Values estimated by a neural network for known or invented materials

- ZrTi2InB (P4/mmm), B and Ti on each other's sites, charge: 0: ML-DFT (r2SCAN) energy to exchange two nearby atoms 5.57 eV
- sodium thioarsenate (Pmn2_1), H interstitial defect, at the defect's most favorable μ limit: ML-r²SCAN with HSE06 band edges (remark: further charges may be stable) formation energy with Fermi level in mid gap 1.38 eV
- NiPtSi2 (Pmc2_1), (110) surface: ML-DFT (r2SCAN) adsorption energy of H2O by r2SCAN -0.72 eV
- interface between Co (0001) and Cu2O (111) (cuprite type): ML-r²SCAN+rVV10 with HSE06 band edges electron barrier 0.94 eV
- In0.4375Ga0.5625P/Al0.3125Ga0.6875P0.6875Sb0.3125 on GaAs(110): ML-HSE06 + SOC (remark: this method failed a lab check) electron barrier from the first layer into the second 0.06 eV
- amorphous Hf70Si30 oxynitride with 49% N: ML-r²SCAN+rVV10 (remark: a learned potential made the glass) formation energy -2.48 eV/atom
- interface between Al (111) and LiYF4 (101) (scheelite type): ML-r²SCAN+rVV10 with HSE06 band edges electron barrier 3.21 eV
- Y3Ni2RhSb3 (I-4m2): ML-DFT (r2SCAN) energy of formation -0.99 eV per atom